| compound | symmetry | system | functional | remark | result |
|---|---|---|---|---|---|
| TlGaTe2 | I4/mcm, No. 140 | - | ML-r²SCAN and r²SCAN+rVV10 | - | clamped-ion dielectric permittivity ε(∞) 11 |
| Ca6(BP4O16)(PO4) | I-4c2, No. 120 | - | ML-DFT-r2SCAN | - | static dielectric constant ε0 10 |
| ZnSe | F-43m, No. 216 | substitutional fluorine on the selenium site, under the most favorable growth conditions for the defect | ML-r²SCAN with HSE06 band edges | further charges may be stable | formation energy with the Fermi level at midgap 1.1 eV |
| K2BiHCl6 | P1 | - | ML-r²SCAN+rVV10 | - | mh 4 m0 |